Estimates only: a machine-learned model predicted what each named method would give, and no value below is a calculation or measurement. Some random noise has been added.

In the case of a defect pair in SiGe with the Ag-on-Ge substitution next to the Br_Ge substitutional defect, the neutral-state binding energy from ML-predicted HSE06 is 1.6 eV.
Method: ML-predicted HSE06; property: association energy (energy released on pairing, with all species neutral); structure: the S_i defect and the Be_Ge substitutional defect on neighbouring sites in SiGe, ordered as zinc blende (the real alloy is random); value: 1.6 eV.
System: W occupying one Ge site and the N_Ge substitutional defect in adjacent positions in the SiGe (F-43m) lattice; functional: ML-predicted HSE06; complex binding energy (sum of the two neutral formation energies minus that of the neutral pair): about 1.6 eV.
Modelling a complex of substitutional Cu on the Si site and C at an interstitial site at nearest-neighbour separation in SiGe, ordered as zinc blende (the real alloy is random) with ML-predicted HSE06, one finds that the neutral-state binding energy is about 1.53 eV.
The value we adopt for the ML-predicted HSE06 neutral-pair binding energy (positive when the pair is more stable than its separate neutral parts) of the 1NN complex of a single Ta atom replacing Si with a single B interstitial in silicon is 1.6 eV.
Within ML-predicted HSE06, the trapping energy (energy released when the neutral cluster binds one more neutral interstitial) for Si (Fd-3m) containing the Au_i defect attached to the BiV complex comes to about 4.4 eV.
Estimated interstitial trapping energy for the Ti interstitial added to a vacancy whose nearest neighbours include three N in germanium (remark: all defects neutral) (ML-predicted HSE06): 4.0 eV.
For reference, the ML-predicted HSE06 neutral binding energy (referenced to the two isolated neutral defects, positive if pairing is favoured) for a vacancy on the Si sublattice as a nearest neighbour of substitutional Hf on the Si site in SiGe, ordered as zinc blende (the real alloy is random) is about 2.78 eV.
We report the ML-predicted HSE06 incremental interstitial binding energy for the defect in germanium made by adding the Mo interstitial to a complex of one vacancy and two Be on adjoining lattice sites (remark: all defects neutral) as 2.3 eV.
For the pair binding energy (neutral charge states, negative if unbound) for the nearest-neighbour pair of substitutional Nb and substitutional In in silicon, the ML-predicted HSE06 value is 1.9 eV.
The short answer is that the ML-predicted HSE06 neutral complex binding energy for a pair of adjacent defects in Ge (Fd-3m) comprising a substitutional Zn atom and substitutional Zr is about 0.39 eV.
For Sb occupying one Si site and a vacant Ge site on neighbouring sites in SiGe (remark: all defects neutral), the ML-predicted HSE06 pair binding energy is about 1.4 eV.
For an extra Mn atom between lattice sites and one Mo atom in an interstitial position on neighbouring sites in germanium, the ML-predicted HSE06 binding energy (energy released when two neutral defects form a neutral pair) is about 1.9 eV.
For the F interstitial trapped by a dopant-vacancy complex of composition In4V in silicon (remark: all defects neutral), we find the ML-predicted HSE06 interstitial-to-cluster binding energy to be 2.5 eV.
The ML-predicted HSE06 number for the binding energy (separated minus paired, all defects neutral) of the nearest-neighbour pair of an extra Cu atom between lattice sites and one F atom in an interstitial position in Ge (Fd-3m) is 0.6 eV.
The ML-predicted HSE06 number for the neutral-interstitial binding energy of the dopant-decorated vacancy AlV in silicon after capturing one H atom in an interstitial position is 2.22 eV.
Within the ML-predicted HSE06 approximation, the neutral-pair binding energy (positive when the pair is more stable than its separate neutral parts) for SiGe (F-43m) containing Br on the Si sublattice and substitutional S on the Ge site as nearest neighbours takes the value about 2.61 eV.
Question: For the vacancy-centred Al2V cluster in germanium with an extra Cu atom between lattice sites attached (remark: all defects neutral), what is the incremental interstitial binding energy in ML-predicted HSE06? Answer: 2.7 eV.
